# Values estimated by a neural network (not calculations)

crystal  space group  system  method  κL along c [W/m·K]
Cu2Pa4O11  C222_1  at T = 300 K  ML-r2SCAN+U  1.74